Mo4BN (space group Imma), (001) surface | ML-r2SCAN | WF 4.28 eV
monoclinic HfScSi2 (space group P2_1/m), (110) slab | ML-r2SCAN | WF 3.93 eV